Estimates, from a fitted model

It is known that K2TeBr4 has an ML-estimated formation enthalpy of -1.30 eV/atom.